None of the values below was calculated or measured; each is a machine-learned estimate of what the named method would yield. Some random noise has been added.

With exchange and correlation described by ML-HSE06, the binding energy of the added interstitial for α-Ge containing S at an interstitial site attached to the Si2V complex (remark: all defects neutral) is 3.6 eV.
Density functional theory with ML-HSE06 puts the E_bind for neutral pair from neutral constituents (positive if bound) for a substitutional Re impurity at the Si site neighboring a substitutional Cr impurity at the Si site in zinc-blende Si0.5Ge0.5 (chemically ordered alloy) at 0.4 eV.
Modelling a vacancy decorated with one Ga and two Sb on adjacent substitutional sites in diamond cubic Si with ML-HSE06, one finds that the vacancy-dopant cluster binding energy (amount by which the neutral cluster lies below all its isolated neutral parts) is 4.7 eV.
Going by ML-HSE06, the binding energy (positive if they attract) (between neutral defects) for the Zr–Ge complex (Zr_i–Ge_Si) in silicon should be about -0.1 eV.
At the ML-HSE06 level, the pairing energy for neutral defects (> 0 is attractive) for the Ag_Ge–B_i complex in zinc-blende SiGe (long-range-ordered alloy) is 3.09 eV.
For a vacancy of Si next to Cd on Ge's site in zinc-blende SiGe (F-43m, an ordered alloy), ML-HSE06 gives the pair binding energy (neutral pair from neutral constituents, energy released on pairing) as 1.8 eV.
For a S–Al defect pair (S_i–Al_i) in silicon, we find the ML-HSE06 binding energy (positive if bound) for neutral defects to be 1.0 eV.
The ML-HSE06 functional places the interstitial detachment energy (cost of moving the added interstitial far from the cluster, all species neutral) for a single Ta interstitial bound to a monovacancy with four Al substituted in its first shell in diamond cubic Si (Fd-3m) at 2.03 eV.
Result for a vacancy with two Ga on neighbouring lattice sites in diamond-cubic Ge (Fd$\bar{3}$m) with interstitial Ru attached, ML-HSE06 level, interstitial detachment energy (cost of moving the added interstitial far from the cluster, all species neutral): about 3.3 eV.
Question: For the Br_{Ge}-S_{i} associate in zinc blende Si0.5Ge0.5 (ordered alloy structure), what is the binding energy of the complex for neutral pair from neutral constituents (> 0 is attractive) in ML-HSE06? Answer: about 3.1 eV.
Based on ML-HSE06, the pair binding energy (isolated defects minus complex) for neutral defects for Mg_{Si}-S_{Ge} in zinc-blende SiGe (ordered arrangement of the alloy atoms) is estimated at 2.71 eV.
